Estimated by a model fitted to DFT

Q: What does ML-estimated HSE06 give for Ba on B's site next to interstitial vanadium (V, which isn't a vacancy) in cubic BAs (F-43m)?
A: The binding energy (positive if they attract) (Ba_B(-1) + vanadium_i(+1) → Ba_B–vanadium_i(0)) is 1.18 eV.

Q: What does ML-predicted HSE06 give for a Cr–Mo defect pair (Cr(i)–Mo(Al)) in rhombohedral perovskite lanthanum aluminium oxide?
A: The binding energy (positive if they attract) (between neutral defects) is 0.86 eV.

Q: What does ML-HSE06 give for a Te–P defect pair (Te(O)–P(Al)) in θ-aluminum(III) oxide?
A: The binding energy (positive if they attract) (P_Al(+2) + Te_O(0) → P_Al–Te_O(+2)) is 0.95 eV.

Task: estimate the ML-estimated HSE06 result for a Mn–Lu defect pair (Mn(i)–Lu(Mg)) in magnesium monoxide (MgO).
Answer: binding energy (positive if they attract) (Fermi level at mid-gap) -0.32 eV

Task: estimate the surrogate HSE06 result for Be on Zr's site next to Ge on Zr's site in monoclinic ZrO2 (P21/c).
Answer: binding energy (positive if they attract) (Be_Zr(0) + Ge_Zr(0) → Be_Zr–Ge_Zr(0)) 0.79 eV

Q: What does ML-HSE06 give for a Se–Al defect pair (Se(O)–Al(La)) in A-type lanthanum sesquioxide?
A: The binding energy (positive if they attract) (Al_La(0) + Se_O(+2) → Al_La–Se_O(+2)) is 1.22 eV.

Q: What does ML-estimated HSE06 give for a Na–Mg defect pair (Na(i)–Mg(C)) in zinc-blende carborundum?
A: The binding energy (positive if they attract) (Mg_C(-2) + Na_i(+1) → Mg_C–Na_i(-1)) is 1.56 eV.

Task: estimate the estimated HSE06 result for Ag on Ti's site next to Si on Ti's site in anatase TiO2 (I41/amd).
Answer: binding energy (positive if they attract) (Ag_Ti(+1) + Si_Ti(0) → Ag_Ti–Si_Ti(+1)) 0.6 eV